| Crystal | Symmetry | Method | Energy gain of the FM state over the most stable alternative spin configuration [meV per magnetic atom] |
|---|---|---|---|
| lanthanum nickel manganese oxide (La2NiMnO6) | Imm2, no. 44 | ML-r2SCAN+U | 11 |